the Re(10-10)/PtTe2 monolayer junction was studied in ML-r2SCAN+rVV10 with HSE06 band edges (remark: this method failed a lab check), where its n-type SBH equals 1.1 eV.

monolayer PdS2 on RhTe2 was studied in ML-r2SCAN+rVV10 with HSE06 band edges (remark: this method failed a lab check), where its n-type SBH equals 1.0 eV.

the As(0001)/MoSSe monolayer (S side down) junction was studied in ML-r2SCAN+rVV10 with HSE06 band edges (remark: this method failed a lab check), where its n-type SBH equals 0.2 eV.

the Ni(111)/α-In2Se3 monolayer (tetrahedral In down) junction was studied in ML-r2SCAN+rVV10 with HSE06 band edges (remark: this method failed a lab check), where its n-type SBH equals 0.3 eV.

Within ML-r2SCAN+rVV10 with HSE06 band edges, the ZrTe2/HfSe2 monolayer junction (remark: this method failed a lab check) is found to have an n-type SBH of 0.3 eV.

the Pt3Sn(111)/BiOCl monolayer junction was studied in ML-r2SCAN+rVV10 with HSE06 band edges (remark: this method failed a lab check), where its n-type SBH equals 0.3 eV.

Within ML-r2SCAN+rVV10 with HSE06 band edges, the Cu(100)/ZrS3 monolayer junction (remark: this method failed a lab check) is found to have an n-type SBH of 0.2 eV.

Within ML-r2SCAN+rVV10 with HSE06 band edges, the Ru(0001)/PtS2 monolayer junction (remark: this method failed a lab check) is found to have an n-type SBH of 1.3 eV.

Within ML-r2SCAN+rVV10 with HSE06 band edges, the Hf(0001)/BiOI monolayer junction (remark: this method failed a lab check) is found to have an n-type SBH of -0.7 eV.

the Au(111)/GaSe monolayer junction was studied in ML-r2SCAN+rVV10 with HSE06 band edges (remark: this method failed a lab check), where its n-type SBH equals 1.0 eV.

Within ML-r2SCAN+rVV10 with HSE06 band edges, monolayer SnS on In(001) (remark: this method failed a lab check) is found to have an n-type SBH of 0.8 eV.

monolayer ZrSe2 on ZrSiTe was studied in ML-r2SCAN+rVV10 with HSE06 band edges (remark: this method failed a lab check), where its n-type SBH equals 0.3 eV.

monolayer HfS2 on Ru(0001) was studied in ML-r2SCAN+rVV10 with HSE06 band edges (remark: this method failed a lab check), where its n-type SBH equals 0.4 eV.

monolayer InSe on Zn(0001) was studied in ML-r2SCAN+rVV10 with HSE06 band edges (remark: this method failed a lab check), where its n-type SBH equals 0.2 eV.

the MoSi2(110)/BiOI monolayer junction was studied in ML-r2SCAN+rVV10 with HSE06 band edges (remark: this method failed a lab check), where its n-type SBH equals -0.6 eV.

the IrTe2/PtTe2 monolayer junction was studied in ML-r2SCAN+rVV10 with HSE06 band edges (remark: this method failed a lab check), where its n-type SBH equals 0.7 eV.

the Ru(0001)/phosphorene monolayer junction was studied in ML-r2SCAN+rVV10 with HSE06 band edges (remark: this method failed a lab check), where its n-type SBH equals 0.5 eV.

monolayer GaSe on Ti3C2Cl2 was studied in ML-r2SCAN+rVV10 with HSE06 band edges (remark: this method failed a lab check), where its n-type SBH equals 1.2 eV.

Within ML-r2SCAN+rVV10 with HSE06 band edges, the VSe2/SnS monolayer junction (remark: this method failed a lab check) is found to have an n-type SBH of 1.8 eV.

the Ta2Se/MoSSe monolayer (Se side down) junction was studied in ML-r2SCAN+rVV10 with HSE06 band edges (remark: this method failed a lab check), where its n-type SBH equals 0.4 eV.

Within ML-r2SCAN+rVV10 with HSE06 band edges, the Ir(111)/PdSe2 monolayer junction (remark: this method failed a lab check) is found to have an n-type SBH of 1.1 eV.

Within ML-r2SCAN+rVV10 with HSE06 band edges, the PtTe2/WSSe monolayer (S side down) junction (remark: this method failed a lab check) is found to have an n-type SBH of 0.4 eV.

the Zn(10-10)/PdS2 monolayer junction was studied in ML-r2SCAN+rVV10 with HSE06 band edges (remark: this method failed a lab check), where its n-type SBH equals 0.5 eV.

Within ML-r2SCAN+rVV10 with HSE06 band edges, the TaS2/α-In2Se3 monolayer (octahedral In down) junction (remark: this method failed a lab check) is found to have an n-type SBH of 0.6 eV.